{"compound": "Ti3TaC", "space_group": "No. 63", "method": "ML-DFT (r2SCAN)", "E_coh per atom [eV per atom]": 6.30}